Q: What does ML-r²SCAN+rVV10 give for melt-quenched amorphous Y0.95Al0.05O0.448N0.701 (remark: a learned potential made the glass)?
A: The mass density (ρ) is 4.95 g/cc.

Q: What does ML-HSE06 give for BiSbSeO2 (space group I-4m2)?
A: The estimated E_g is 1.02 eV.

Task: estimate the ML-r²SCAN+rVV10 with HSE06 band edges result for the AuAl2(111)/monolayer GaS junction (remark: this method failed a lab check).
Answer: Schottky barrier height for electrons 0.58 eV

Q: What does ML-r²SCAN give for monoclinic NaTlTiO3 (space group C2/c, #15)?
A: The high-frequency dielectric constant ε_∞ is 4.54.